intermetallic Y3Nb37GaPt (I-4m2), neutral niobium-site vacancy (V_Nb), Nb-rich by ML-r2SCAN => formation energy 1.7 eV
film of titanium monoantimonide on aluminum nitride (0001) by ML-r2SCAN with HSE06 band edges (remark: this method failed a lab check) => electron barrier 2.1 eV
NaTi2VN4 (sodium titanium vanadium nitride) (P6mm) by ML-r2SCAN => bulk modulus 192 GPa
BaNb3BrO7F2 (P-1) by ML-r2SCAN => static dielectric constant 24
amorphous GeO2-TiO2 (molar ratio 66:34) by ML-r2SCAN (remark: a learned potential made the glass) => static dielectric constant 9
ordered K1.2Na0.8O (C2/m) by ML-r2SCAN+rVV10 => bulk modulus 35 GPa
YPd2 (P6/mmm) by ML-r2SCAN => formation energy -0.8 eV/atom
rubidium hydride (100)/trivanadium silicide (110) interface by ML-r2SCAN+rVV10 (remark: this method failed a lab check) => work of separation 1.5 J/m²
Ta3O7(OH) (P2_1/m) by ML-r2SCAN+rVV10 => hole mass 4 m_e
Ba3Sr4La4O13 (barium strontium lanthanum oxide) (Pmna) by ML-HSE06 => electronic permittivity 3.6
MgBeAl4Si2N8 (Pm), interstitial C by an ML model of the study of a defect (r2SCAN, against HSE06's band edges) (remark: further charges may be stable) => defect's formation energy in mid-gap, under the growth that favours it 5.4 eV
zirconium silicon selenide/ML molybdenum disulfide by ML-r2SCAN+rVV10 with HSE06 band edges (remark: this method failed a lab check) => electron barrier 0.8 eV
Ga0.5Al0.5Sb/Ga0.8125In0.1875Sb heterostructure on a (110) GaSb substrate by ML-HSE06 + spin-orbit coupling (remark: this method failed a lab check) => hole barrier from the first layer into the second -0.3 eV
Ni6Ge3Sb (Amm2) by ML-r2SCAN => bulk modulus 161 GPa
disilicon dinitride oxide (110)/chromium vanadate (110) [P2/c] interface by ML-r2SCAN+rVV10 (remark: this method failed a lab check) => work of separation 1.9 J/m²
β-Ga1.5In0.5O3/β-Ga1.25Al0.75O3 heterostructure on a (−201) β-Ga2O3 substrate by an ML model of a dielectric-dependent hybrid + spin-orbit coupling (remark: this method failed a lab check) => hole barrier from the first layer into the second 0.4 eV
La2MgTa3 (P-3m1), (10-14) surface by ML-r2SCAN => surface energy 1.0 J/m2
intermetallic TaRh2Au (P4/mmm) by ML-r2SCAN => shear modulus 115 GPa
Rb3TlF6 (rubidium thallium fluoride) (I4/mmm) by ML-r2SCAN => hole mass 3 m_e
P-421m BaSe3(001) on Pbca HfO2(001), fit 2 by ML-r2SCAN+rVV10 (remark: this method failed a lab check) => work of separation 0.7 J/m²
TmGdO3 (thulium gadolinium oxide) (P6_3cm) by ML-r2SCAN => mean lattice thermal conductivity with one isotope of each element at 300 K by the Boltzmann equation in r2SCAN 10 W/(m K)
titanium monoxide (Pnma), pair of O_Ti and Ti_O antisite defects, charge: 0 by ML-r2SCAN => energy to exchange two nearby atoms 7.7 eV
Hf3Zr3Sc9TaRh8 (P-3m1), neutral Hf vacancy, Hf-rich by ML-r2SCAN => formation energy 2.0 eV
amorphous Cu77Ca16B7 by ML-r2SCAN (remark: a learned potential made the glass) => density 6.4 g/cm³